Estimates, from a fitted model

Columns: ML-estimated elastic constant C12 [GPa]; ML-estimated volume per atom [Å³]; ML-estimated volume modulus [GPa]
HfCdH$_{6}$C$_{3}$: 27, 10.25, 30.5
Li$_{6}$Sm$_{3}$As$_{3}$H$_{2}$S$_{14}$: 28, 19.68, 39.7
KNdO$_{2}$: 57, 17.65, 76